Within an ML model of a dielectric-dependent hybrid+SOC, the CaZrO₃–K₀.₅Ag₀.₅Ta₀.₇₅Nb₀.₂₅O₃ heterointerface, coherently strained to (001)-oriented AgSbO₃ (remark: this method failed a lab check) is found to have a hole barrier from CaZrO₃ into K₀.₅Ag₀.₅Ta₀.₇₅Nb₀.₂₅O₃ of -0.65 eV.